Machine-learning estimates, not calculations

{"compound": "Be (0001) [P6_3/mmc]/InSb (100) [F-43m] stack", "method": "surrogate r²SCAN+rVV10", "remark": "this method failed a lab check: work of separation", "work of separation [J m⁻²]": 0.96}
{"compound": "Nb4N5 (100) [I4/m]/TaAs2 (20-1) [C2/m] stack", "method": "surrogate r²SCAN+rVV10", "work of separation [J m⁻²]": 1.57}
{"compound": "VN (100) [Fm-3m]/MnGa (001) [P4/mmm] stack", "method": "surrogate r²SCAN+rVV10", "work of separation [J m⁻²]": 2.95}
{"compound": "Pt (001)/CrB-type NbB (010)", "method": "surrogate r²SCAN+rVV10", "remark": "this method has passed no lab check, and failed one on pairs that react", "work of separation [J m⁻²]": 5.64}
{"compound": "Pm-3m AuZn(110) on R-3m KErTe2(10-14)", "method": "surrogate r²SCAN+rVV10", "remark": "this method failed a lab check: work of separation", "work of separation [J m⁻²]": 0.92}
{"compound": "Zn (0001)/olivine-type BeAl2O4 (101)", "method": "surrogate r²SCAN+rVV10", "remark": "this method failed a lab check: a work of adhesion's change between two substrates", "work of separation [J m⁻²]": 0.68}
{"compound": "InGa3N4 (010) [Cm] [wurtzite (11-20)]/CoAsS (100) [Pca2_1] stack", "method": "surrogate r²SCAN+rVV10", "work of separation [J m⁻²]": 1.55}
{"compound": "BaNbO3 (100) [Pm-3m]/KAuO2 (010) [Pmmm] stack", "method": "surrogate r²SCAN+rVV10", "remark": "this method failed a lab check: work of separation", "work of separation [J m⁻²]": 0.71}
{"compound": "In (101) [I4/mmm]/SrH2 (011) [Pnma] stack", "method": "surrogate r²SCAN+rVV10", "remark": "this method failed a lab check: work of separation", "work of separation [J m⁻²]": 0.82}
{"compound": "Fm-3m Pd(111) on P63/mmc Li3P(0001)", "method": "surrogate r²SCAN+rVV10", "remark": "this method failed a lab check: work of separation", "work of separation [J m⁻²]": 1.77}
{"compound": "PtTe2 (0001) [P-3m1]/La2O2Te (101) [I4/mmm] stack", "method": "surrogate r²SCAN+rVV10", "remark": "this method failed a lab check: work of separation", "work of separation [J m⁻²]": 0.51}
{"compound": "Pd (111) [Fm-3m]/HfSiS (001) [P4/nmm] stack", "method": "surrogate r²SCAN+rVV10", "work of separation [J m⁻²]": 1.94}